In place of calculations or measurements, all entries below give a machine-learned model's estimate of what the named method would yield. Some random noise has been added.

We consider the interface between W(110) and α-cristobalite-type SiO2(111) containing P at a coverage of 0.40 ML (remark: not checked against measurements), for which the ML-estimated r2SCAN relaxed adhesion energy (work per area to split the interface, minimized over which surface keeps the impurity) is 0.3 J/m².
Next is a pair of adjacent defects in germanium comprising Te occupying one Ge site and one Ag atom in an interstitial position, where ML-estimated HSE06 puts the binding energy (cost of moving the two defects far apart, all species neutral) at 0.3 eV.
Method: ML-estimated HSE06; property: defect-pair binding energy (all species neutral, positive for attraction); structure: a single S interstitial and substitutional Ba on the La site on neighbouring sites in LaAlO3; value: 0.5 eV.
For an overlayer of Ta(110) on AlF3(10-10) (rhombohedral trifluoride structure) with Cr at a coverage of 1/2 ML at the buried interface (remark: this method failed a lab check: a work of adhesion's change between two substrates), the ML-estimated r2SCAN+rVV10 relaxed separation work (lower of the values for leaving the impurity on the film or on the substrate) is 1.15 J/m2.
If you need the segregation energy per dopant atom for the amorphous La2O3/Si(001) interface with an interstitial Sc atom (remark: an idealized interface; a learned potential made the glass), ML-estimated r2SCAN gives -0.8 eV.
The relaxed work of separation obtained with ML-estimated r2SCAN for TiN(001)/ZrO2(210) (polar orthorhombic hafnia structure) with an amount of C equivalent to 0.19 ML between film and substrate (remark: not checked against measurements) is 0.7 J/m².
In ML-estimated HSE06, the incremental binding energy (separate cluster and interstitial minus the combined complex, all neutral) associated with a vacancy decorated with one Ga on adjacent substitutional sites in Ge after capturing a single Mn interstitial is about 3.61 eV.
For the first-neighbour pair formed by Ta at an interstitial site and Zn at an interstitial site in Si (remark: all defects neutral), we find the ML-estimated HSE06 defect-pair binding energy to be about 1.16 eV.
The entry for N occupying one O site paired with interstitial O at nearest-neighbour distance in quartz-type GeO2 records the ML-estimated HSE06 binding energy (cost of moving the two defects far apart, all species neutral) as 2.2 eV.
